- amorphous Al0.8Hf0.2O1.6 on SiGe: ML-r²SCAN with hybrid band edges (remark: a learned potential made the glass; this method failed a lab check) electron injection barrier 2.18 eV
- amorphous Al<sub>0.5</sub>Si<sub>0.5</sub>O<sub>1.5</sub>N<sub>0.17</sub>–gallium nitride interface: ML-r²SCAN with hybrid band edges (remark: a learned potential made the glass; this method failed a lab check) electron injection barrier 3.38 eV
- amorphous Sr<sub>0.6</sub>Ga<sub>0.4</sub>O<sub>0.87</sub>N<sub>0.22</sub>–gallium nitride interface: ML-r²SCAN with hybrid band edges (remark: a learned potential made the glass; this method failed a lab check) electron injection barrier 0.77 eV
- amorphous Ta1O2.14N0.24 on 3C-SiC: ML-r²SCAN with hybrid band edges (remark: a learned potential made the glass; this method failed a lab check) electron injection barrier 1.12 eV